Estimates for ideal, clean interfaces

compound & theory & remark & work of separation [J m-2] \\
\hline
P6222 TaGe2(0001) on Fm-3m Al(111) & ML-predicted r²SCAN+rVV10 & - & 2.89 \\
PtSb (10-10) (P63/mmc) on a Ni (111) (Fm-3m) substrate & ML-predicted r²SCAN+rVV10 & - & 2.4 \\
Ti5Si4 (001) (P41212) on a GeTe (100) (Fm-3m) substrate & ML-predicted r²SCAN+rVV10 & this method failed a lab check: work of separation & 2.19 \\
Hf5Te4 (110) (I4/m) on a Sc3InN (110) (Pm-3m) substrate & ML-predicted r²SCAN+rVV10 & - & 1.32 \\
CdBr2 (0001) (P63mc) on an AgInS2 (101) (I-42d) substrate & ML-predicted r²SCAN+rVV10 & - & 0.2 \\
P (010) (Cmce) on a SrSi6N8 (110) (Imm2) substrate & ML-predicted r²SCAN+rVV10 & - & 0.86 \\
Pmmn Cu3Al(001) on Fm-3m GeTe(111) & ML-predicted r²SCAN+rVV10 & this method failed a lab check: work of separation & 1.18 \\
Pnma Ca2Ge(001) on Fddd RuAl2(001) & ML-predicted r²SCAN+rVV10 & - & 1.82 \\
Ta-terminated TaN (0001) (tungsten carbide type)/Co (0001) interface & ML-predicted r²SCAN+rVV10 & this method has passed no lab check, and failed one on pairs that react & 5.85 \\
Cr5B3 (101) (I4/mcm) on a Ni (100) (Fm-3m) substrate & ML-predicted r²SCAN+rVV10 & - & 5.18 \\
P63/mmc NbSe2(0001) on Fm-3m HfO2(111) & ML-predicted r²SCAN+rVV10 & this method failed a lab check: work of separation & 0.53 \\
LaRh2 (111) (Fd-3m) on a Nb (111) (Im-3m) substrate & ML-predicted r²SCAN+rVV10 & - & 3.47 \\
Fd-3m YNi2(110) on F-43m BeS(110) & ML-predicted r²SCAN+rVV10 & this method failed a lab check: work of separation & 1.82 \\
PtSi (101) (Pnma) on a Re (10-10) (P63/mmc) substrate & ML-predicted r²SCAN+rVV10 & - & 3.76 \\
Zr (0001) (P63/mmc) on an AcOBr (001) (P4/nmm) substrate & ML-predicted r²SCAN+rVV10 & this method failed a lab check: work of separation & 0.63 \\
BaZnO2 (10-12) (P3121) on a CdS (110) (F-43m) substrate & ML-predicted r²SCAN+rVV10 & - & 1.18 \\
P63/mmc Ru(10-10) on Fd-3m LaNi2(111) & ML-predicted r²SCAN+rVV10 & - & 4 \\
TiGa3 (001) (I4/mmm) on a Pd3S (110) (Cmcm) substrate & ML-predicted r²SCAN+rVV10 & - & 3.14 \\
NdAlO3 (01-12) (R-3c) on a ZrO2 (100) (Pca21) substrate & ML-predicted r²SCAN+rVV10 & - & 2.49 \\
NbN (10-11) (P-6m2) on a Cu3Sn (021) (Pmmn) substrate & ML-predicted r²SCAN+rVV10 & - & 3.01 \\